compound	theory	interface energy [J/m²]
Ti₅Si₃ on a CdTe (001) substrate	ML-r2SCAN	0.68
RuB₂ on a GaN (0001̄) substrate	ML-r2SCAN	1.97
Sr5Si3 on 3C-SiC(001)	ML-r2SCAN	1.56
VPt₃ on an AlGaN₂ (0001) substrate	ML-r2SCAN	1.35
Pt₇Cu on a BeTe (110) substrate	ML-r2SCAN	0.19
Zr₂Ag on a ZnS (001) substrate	ML-r2SCAN	-0.97
OsB₂ on an AlN (0001) substrate	ML-r2SCAN	2.35
Zr₂Pd on an InGaP₂ (001) substrate	ML-r2SCAN	-0.92
TiAl₃ on an AlGaN₂ (101̄0) substrate	ML-r2SCAN	0.85
Au₃Cu on a Si (110) substrate, with segregated Ti	ML-r2SCAN	0.30
Rh2Sn on AlGaSb2(110)	ML-r2SCAN	0.05
Ru₂P on a SiGe (001) substrate	ML-r2SCAN	0.42